Machine-learning estimates, not calculations

Calculations on YZn (111) (Pm-3m) on top of ScS (100) (Fm-3m) with surrogate r2SCAN+rVV10 yield an ideal work of separation of 1.29 J/m2.
With surrogate r2SCAN+rVV10, we obtain for Ru (10-10) (P6₃/mmc) on top of TaSb₂ (001) (C2/m) an ideal work of separation of 4.49 J/m2.
With surrogate r2SCAN+rVV10, we obtain for TaC (100) (Fm-3m) on top of BaMg₂As₂ (10-11) (P-3m1) (remark: this method failed a lab check: work of separation) an ideal work of separation of 0.8 J/m2.
Calculations on TmMg (110) (Pm-3m) on top of Ti₂AlC (0001) (P6₃/mmc) with surrogate r2SCAN+rVV10 yield an ideal work of separation of 2.98 J/m2.
With surrogate r2SCAN+rVV10, we obtain for P42/mnm TaO2(110) on Cmcm YGe3(010) an ideal work of separation of 2.34 J/m2.
With surrogate r2SCAN+rVV10, we obtain for P63/mmc NiSb(0001) on Pm-3m PrB6(111) an ideal work of separation of 2.45 J/m2.
Calculations on Ti₂O (10-10) (P-3m1) on top of Hf₂Si (211) (I4/mcm) with surrogate r2SCAN+rVV10 yield an ideal work of separation of 4.25 J/m2.
Calculations on P-3m1 Ag2F(10-10) on Pnma SrHfO3(010) with surrogate r2SCAN+rVV10 (remark: this method failed a lab check: work of separation) yield an ideal work of separation of 1.71 J/m2.
With surrogate r2SCAN+rVV10, we obtain for Fe₄N (110) (Pm-3m) on top of NiSi₂ (111) (Fm-3m) an ideal work of separation of 3.43 J/m2.
Calculations on Sn (101) (I4₁/amd) on top of RhSi (111) (P2₁3) with surrogate r2SCAN+rVV10 yield an ideal work of separation of 2.58 J/m2.
Calculations on Th (100) (Fm-3m) on top of MoO₂ (001) (P4₂/mnm) with surrogate r2SCAN+rVV10 yield an ideal work of separation of 3.58 J/m2.
Calculations on CuAlTe₂ (110) (I-42d) on top of BaMgF₄ (010) (Cmc2₁) with surrogate r2SCAN+rVV10 yield an ideal work of separation of 0.52 J/m2.